Estimates, from a fitted model

Columns: ML-estimated refractive index; ML-estimated band gap [eV]
Na3CrCoF8 is 1.44 3.6
Na2CuW2O8 is 1.97 2.5
Rb2Pb2S3O12 is 1.74 4.9
K0.25Cs0.75Br (Pm-3m, cubic) is 1.67 6.9
Ni(NH3)2F2 is 1.54 4.4
SmP3C3BrNO13 is 1.56 5.5
LiH3C3N3FO2.3Te0.7 (R3m, rhombohedral) is 1.70 4.0
Ba3Sc2Si3O12 is 1.82 5.9
RbBGe2O6 is 1.67 5.1
BaMg2In2N4 is 2.56 1.9
Na0.4K0.6F is 1.35 10.5
Ga1.77Sn0.23O3 (C2/m, monoclinic) is 1.93 4.7
PbTeO4 is 2.16 3.2
AgY(WO4)2 is 2.16 3.5
Sr3SnC2O9 is 1.74 5.0
CdCu2O6Y2 is 2.23 1.8
CsLaO2 (I41/amd) is 1.94 4.5
Lu3In5O12 is 1.99 3.7
Rb2NiH8S2O12 is 1.51 4.9